Machine-learning estimates, not calculations

Q: What does ML-predicted HSE06 give for a complex of Se substituting for O and a H interstitial in monoclinic HfO2 (remark: shallow levels aren't counted)?
A: The transition level above valence band (+1/-1) is 4.04 eV.

Q: What does surrogate HSE06 give for the F_Si substitutional defect next to the Fe_i defect in silicon (remark: shallow levels aren't counted)?
A: The ε(+2/+1) measured down from the conduction band edge is 1 eV.

Task: estimate the surrogate HSE06 result for F occupying one O site and a single Fe atom replacing Zn side by side in wurtzite ZnO.
Answer: binding energy of the neutral pair 0.08 eV

Q: What does ML-HSE06 give for the 1NN complex of O occupying one C site with the Cl_Si substitutional defect in 4H-SiC [P63mc] (remark: shallow levels aren't counted)?
A: The 0/-1 charge-state transition energy above the VBM is 2.74 eV.

Q: What does estimated r2SCAN give for interstitially diffusing Bi carrying total charge +5 in ZrO2 (monoclinic)?
A: The migration barrier is 2.3 eV.

Q: What does estimated HSE06 give for the Li_Ti-V_Ti complex in anatase TiO2 [I41/amd] (remark: shallow levels aren't counted)?
A: The location of ε(+1/0) above the valence band edge is 1.1 eV.

Q: What does ML-estimated HSE06 give for Ti on Zr's site next to interstitial Be in Hf0.5Zr0.5O2 in hafnia's polar orthorhombic form, with Hf and Zr in alternate (001) planes (remark: shallow levels aren't counted)?
A: The transition level below conduction band (-1/-2) is 0.5 eV.

Q: What does ML-HSE06 give for Cl substituting for O next to one Na atom in an interstitial position in alpha-Al2O3?
A: The energy lowering upon pairing, Cl_O(+1) + Na_i(+1) → Cl_O–Na_i(+2) is -0.17 eV.

Task: estimate the estimated HSE06 result for a C_i interstitial beside phosphorus replacing a gallium atom in beta-Ga2O3 [C2/m].
Answer: pair binding energy for a Fermi level at mid-gap -0.69 eV

Q: What does ML-predicted HSE06 give for the V_Ge-Cr_i complex in alpha-Ge (remark: shallow levels aren't counted)?
A: The transition level below conduction band (-1/-2) is 0.22 eV.

Q: What does ML-estimated HSE06 give for a complex of N at a Te site and Ti replacing a Cd atom in zinc-blende CdTe?
A: The binding energy (positive if they attract) (between neutral defects) is 1.39 eV.

Q: What does surrogate HSE06 give for substitutional Mg on the Al site and Mn on the Al sublattice on neighbouring sites in wurtzite AlN (remark: shallow levels aren't counted)?
A: The transition level above valence band (0/-1) is 1.84 eV.

Task: estimate the estimated HSE06 result for the Mg vacancy beside Y at a Mg site in periclase (MgO).
Answer: binding energy (positive if they attract) (Y_Mg(+1) + v_Mg(-1) → Y_Mg–v_Mg(0)) 0.81 eV

Task: estimate the ML-estimated HSE06 result for the Mn_Y-Zn_Y pair in bixbyite Y2O3 (remark: shallow levels aren't counted).
Answer: position of the +2/+1 level above the VBM 0.61 eV

Q: What does surrogate HSE06 give for the nearest-neighbour configuration of a single Co interstitial and a vacant N site in wurtzite GaN [P63mc]?
A: The energy released by the reaction v_N(+1) + Co_i(+2) → v_N–Co_i(+3) is -0.33 eV.

Q: What does estimated HSE06 give for a nearest-neighbor pair of Hf at a Ti site and Ag substituting for Sr in tetragonal SrTiO3?
A: The pair binding energy for a Fermi level at mid-gap is -0.03 eV.

Q: What does estimated HSE06 give for the Na_Sn substitutional defect and the Nb_Sn substitutional defect side by side in rutile SnO2 [P42/mnm]?
A: The binding energy of the 0 complex is 1.21 eV.

Task: estimate the surrogate HSE06 result for the Ca-on-Ge substitution immediately neighbouring Ti at a site normally held by Ge in rutile GeO2 [P42/mnm].
Answer: pair binding energy at total charge -1 0.27 eV

Q: What does ML-r2SCAN give for Ag atom at an interstitial site in the +1 charge state in diamond?
A: The migration enthalpy is 2.28 eV.

Q: What does estimated HSE06 give for the nearest-neighbour pair of the Sc_Ga substitutional defect and the Si-on-In substitution in CuAu-I ordered InGaAs2 [P-4m2] (an ordered alloy)?
A: The pair binding energy (Sc_Ga(0) + Si_In(+1) → Sc_Ga–Si_In(+1)) is 0.08 eV.

Task: estimate the ML-predicted HSE06 result for the Li_La-Y_La pair in rhombohedral LaAlO3.
Answer: association energy for Li_La(0) + Y_La(0) → Li_La–Y_La(0) 0.2 eV

Task: estimate the ML-predicted HSE06 result for the Sc-on-Si substitution in the first coordination shell of C on the O sublattice in alpha-quartz SiO2 [P3221] (remark: shallow levels aren't counted).
Answer: 0/-1 level, VBM-referenced 4.32 eV

Task: estimate the ML-predicted HSE06 result for a complex of chlorine replacing an oxygen atom and sulfur on the oxygen site in hexagonal La2O3 [P-3m1] (remark: shallow levels aren't counted).
Answer: +3/+1 ionization level above the VBM 2.01 eV

Q: What does ML-predicted HSE06 give for the +4 state of Ge interstitial in Si3N4 (β-phase)?
A: The migration barrier is 0.42 eV.